These calculated values have been blurred a little, so none is exact

## molybdenite (MoS2) (P63/mmc), Nb atom occupying a Mo site next to a V_S vacancy
approximate HSE06 results
binding energy evaluated at the valence band's top: 0.2 eV

## wurtzite GaN, Be at a Ga site paired with In replacing a Ga atom
approximate HSE06 results
binding energy, neutral complex from neutral partners: 0.35 eV

## diamond cubic Si, nearest-neighbour pair of the Sn-on-Si substitution and a vacancy left by a missing Si atom
approximate HSE06 results
location of ε(-1/-2) above the valence band edge: 1.72 eV

## m-HfO2, N_i defect as a nearest neighbour of an interstitial N atom
approximate HSE06 results
transition level above valence band (+4/+2): 1.67 eV

## quartz-type GeO2, complex of a Ge vacancy and a missing O atom
approximate HSE06 results
remark: the host may rearrange around v_Ge–v_O(0); v_Ge–v_O(0) may not be converged; v_Ge–v_O can rearrange into a lower defect; v_Ge can rearrange into a lower defect
binding energy, neutral complex from neutral partners: 3.62 eV

## α-quartz SiO2, Mg on Si's site next to interstitial H
approximate HSE06 results
position of the 0/-1 level above the VBM: 2.3 eV

## B1 MgO, N on O's site next to N on O's site
approximate HSE06 results
+2/-1 thermodynamic level (from VBM): 2.03 eV

## rutile SnO2 (P42/mnm), F_O-V_Sn pair
approximate HSE06 results
remark: F_O–v_Sn(+2) can rearrange into a lower defect; the host may rearrange around F_O–v_Sn(+2); a lower state of F_O–v_Sn(+2) may be missing; F_O–v_Sn can rearrange into a lower defect; v_Sn(0) can rearrange into a lower defect; the host may rearrange around v_Sn(0); v_Sn can rearrange into a lower defect
binding energy (positive if they attract) (F_O(+1) + v_Sn(0) + h⁺ → F_O–v_Sn(+2)): 2.56 eV

## w-AlN, vacant N site as a nearest neighbour of the O-on-N substitution
approximate HSE06 results
pair binding energy for a Fermi level at the conduction band's bottom: 1.34 eV

## bulk hexagonal BN, nearest-neighbor pair of a boron vacancy and magnesium at a boron site
approximate HSE06 results
remark: Mg_B–v_B(0) can rearrange into a lower defect; Mg_B–v_B(0) has rearranged away from the named sites; Mg_B–v_B can rearrange into a lower defect; v_B can rearrange into a lower defect
neutral binding energy: 3.07 eV

## beta-Ga2O3, complex of the S-on-O substitution and the O vacancy at nearest-neighbour separation
approximate HSE06 results
remark: S_O–v_O(+6) may not be converged; the host may rearrange around S_O–v_O(+6)
thermodynamic charge transition level (+6/+4) from the valence band: 0.02 eV

## cubic CdTe, nearest-neighbor pair of the Te vacancy and the Te vacancy
approximate HSE06 results
binding energy with pair and constituents neutral: 0.2 eV

## zinc-blende GaAs, As vacancy and the Zn_Ga substitutional defect on neighbouring sites
approximate HSE06 results
ε(+2/0) referenced to the valence band edge: 0.69 eV

## zinc-blende InP, nearest-neighbor pair of Zn at an In site and Zn substituting for In
approximate HSE06 results
remark: the host may rearrange around Zn_In–Zn_In(0)
depth of the 0/-2 level below the CBM: 1.1 eV

## C-type Sc2O3, Zr at a Sc site beside Si in place of one Sc atom
approximate HSE06 results
charge-conserving binding energy for Si_Sc(-1) + Zr_Sc(-1) → Si_Sc–Zr_Sc(-2): -0.31 eV

## 4H-SiC, Be at a site normally held by Si next to a single Mg atom replacing Si
approximate HSE06 results
remark: at or just beyond a band edge in HSE06
E_C − ε(+1/0): 3.16 eV

## zircon, ZrSiO4, interstitially diffusing He in charge state 0
approximate HSE06 results
migration barrier (along [0 0 1]): 0.23 eV

## germanium, mobile interstitial Sb carrying total charge +1
approximate r2SCAN results
migration energy (in all three dimensions): 0.9 eV

## θ-Al2O3, interstitially diffusing Ar, q = 0
approximate r2SCAN results
migration barrier (along [0 1 0]): 0.87 eV

## baddeleyite (ZrO2), Ti at a site normally held by Zr with an interstitial O atom as its nearest neighbour
approximate HSE06 results
remark: the host may rearrange around Ti_Zr–O_i(-3)
energy of the -2/-3 transition above the valence band top: 4.08 eV

## Hf0.5Zr0.5O2 in hafnia's polar orthorhombic form, with Hf and Zr in alternate (001) planes, interstitially diffusing He [0]
approximate HSE06 results
activation energy for migration (within the (0 1 0) plane): 1.69 eV

## rutile TiO2, substitutional Ga on the Ti sublattice next to a Nb_Ti substitution
approximate HSE06 results
remark: sensitive to the host's soft mode
transition level above valence band (0/-1): 3.09 eV

## zinc-blende ZnTe, Zn vacancy
approximate HSE06 results
transition level above valence band (0/-1): 0.21 eV

## bixbyite In2O3, C on O's site next to Zr on In's site
approximate HSE06 results
remark: C_O–Zr_In(+7) may not be converged; C_O(+6) may not be converged
binding energy of the +7 complex: -2.05 eV